Estimates for ideal, clean interfaces

ML-r2SCAN+rVV10 run on Mo₃Te₄ (101̄1) [R3̄]/ZnPdF₆ (011̄2) [R3̄] (remark: this method failed a lab check: work of separation) finished: work of interfacial separation = 0.7 J/m^2